These notes report only estimates from a machine-learned model of what the named methods would give, not calculations or measurements. Some random noise has been added.

The binding energy (positive if they attract) (between neutral defects) for a pair made of an iron dopant on a silicon site and a zinc interstitial (Fe$_{\mathrm{Si}}$–Zn$_{\mathrm{i}}$) in zinc-blende SiGe (F$\bar{4}$3m, ordered alloy), according to ML-predicted HSE, is 2.3 eV.
For a system consisting of the Nb (110)/BaO-ended BaTiO$_{3}$ (001) (cubic perovskite type) interface with nitrogen impurities at 9.5e14 cm⁻² (remark: this method failed a lab check: a work of adhesion's change between two substrates), the ML-predicted r²SCAN+rVV10 relaxed separation energy per unit area is 1.3 J/m².
The value we adopt for the ML-predicted HSE interstitial-to-cluster binding energy of the Co_i defect attached to a cluster of four Sn substituted next to a vacancy in diamond cubic Si (Fd-3m) (remark: all defects neutral) is 2.0 eV.
Checked the ML-predicted HSE association energy for neutral defects (positive means attraction) for the Ru-W pair (Ru_{Si}–W_{Si}) in Si and got about 1.1 eV.
When MgSiN$_{2}$ (100) (β-NaFeO2 type) coated with Ba (110), with 1.33 ML of hydrogen at the boundary (remark: this method failed its lab check) is treated with ML-predicted r²SCAN+rVV10, the relaxed separation energy per unit area is about 1.51 J/m².
Method: ML-predicted HSE; property: binding energy (neutral pair from neutral constituents, energy cost of separating the pair); structure: Y$_{\mathrm{Ge}}$-Au$_{\mathrm{Ge}}$ in diamond-cubic Ge; value: about 1.37 eV.
Applied to ZrAg on Ge (001) with one hafnium atom in an interstitial position at the interface (remark: an idealized interface), ML-predicted r²SCAN gives the solute segregation energy (energy with the dopant at its preferred interface site less that with it in the semiconductor) as about -3.8 eV.
With exchange and correlation described by ML-predicted r²SCAN, the separation energy per unit area (after relaxation, impurity kept on the side that minimizes the energy) for the interface between TiAl (101) and Al-ended V$_{2}$AlC (0001) (211 MAX type) containing 2.0e14 atoms/cm² of fluorine (remark: not checked against measurements) is about 2.0 J/m².
If you need the bulk-to-interface transfer energy (dopant energy at the best interface site minus that in the semiconductor) for gallium occupying one Si site at the interface between Ni$_{3}$Sn$_{4}$ and Si (111) (remark: an idealized interface), ML-predicted r²SCAN gives -0.99 eV.
System: Hf-ended SrHfO$_{3}$ (101) (orthorhombic perovskite type) coated with TiAl (101), with 3.8 atoms of oxygen per square nanometre at the boundary (remark: this method failed a lab check: a work of adhesion's change between two substrates); functional: ML-predicted r²SCAN+rVV10; separation energy per unit area (after relaxation, impurity kept on the side that minimizes the energy): 1.63 J/m².
The short answer is that the ML-predicted HSE binding energy of the complex (neutral defects, positive means attraction) for Cl on Si's site next to interstitial Co in diamond cubic Si (Fd-3m) is 1.9 eV.
The predicted segregation energy (best interface site versus semiconductor bulk, negative values favour pile-up) for a single gold interstitial at the interface of Si (110) with an overlayer of Nb (remark: an idealized interface), using ML-predicted r²SCAN, is -3.2 eV.
